orthorhombic Al1 Ca1 Ni2 Sc2 (space group Ibam)
functional: ML-r²SCAN
enthalpy of formation: -0.33 eV per atom

rhombohedral Bi1 Nb1 O6 Re1(11-20) surface (space group R3)
functional: ML-r²SCAN
IP: 5.02 eV